Surrogate-model predictions for possibly hypothetical materials

Rh2Pd (Immm), (110) surface
functional: ML-RPBE
RPBE adsorption energy of OH: 0.49 eV

Nb₂Pt₉Ga (No. 123)
functional: ML-DFT-r2SCAN
formation energy: -0.57 eV/atom

amorphous Te76Hf24 oxide
functional: ML-r2SCAN+rVV10
remark: a learned potential made the glass
elastic modulus (E): 55 GPa

RhPb/AlGaN₂ (0001̄) Schottky contact
functional: ML-r2SCAN with HSE06 band edges
remark: this method failed a lab check
Schottky barrier height for electrons: 3.04 eV

Mg₂NbN₃ (No. 9)
functional: ML-DFT-r2SCAN
bulk modulus: 166 GPa

cobalt orthogermanate (Co₂GeO₄) (No. 62), vacancy-mediated cobalt self-diffusion, ion charge: 2, path: the easiest
functional: ML-HSE06 on a learned potential's paths
migration energy ΔE_m: 0.70 eV

Cs3LaBi2Se6 (C2/c), at 300 K
functional: ML-r2SCAN+rVV10
k_L (no isotope scattering): 0.70 W/mK

single-layer palladium disulfide in contact with Pt₃Sn (111)
functional: ML-r2SCAN+rVV10 with HSE06 band edges
remark: this method failed a lab check
Schottky barrier height for electrons: 0.66 eV

VPt on AlN(0001)
functional: ML-DFT-r2SCAN
interfacial energy σ: 2.08 J m-2

Zn₃Fe₂SiS₈ (No. 81)
functional: ML-DFT-r2SCAN
electron band mass: 7.2 m_e

L10 platinum manganese (101)/orthorhombic GeAsSe (001) interface
functional: ML-r2SCAN+rVV10 with HSE06 band edges
remark: this method failed a lab check
Schottky barrier height for electrons: 0.95 eV

Ti₈ON₃ (No. 12), (203̄) surface plane
functional: ML-DFT-r2SCAN
work function Φ: 3.84 eV